# Neural-network predictions for real and hypothetical materials (not first-principles results)

Compound & Space group & Method & Enthalpy of formation [eV/atom] \\
\hline
PdAg$_{14}$Au & Amm2, #38 & ML-DFT (r2SCAN) & 0.0 \\